Crystal, Space group, Theory, Result
orthorhombic BaInSr, Pnma, ML-r2SCAN, elastic constant (C13) 13 GPa
film of Mo(110) on TbTe(100), -, ML-r²SCAN+rVV10, contact potential 1.41 eV